BaScHf2N4 (space group R-3m) by ML-r²SCAN -> ħω_p (max) 4.32 eV
C11H16O6 (space group P21) by ML-r²SCAN -> vib. free energy (50 K) 208.4 meV/atom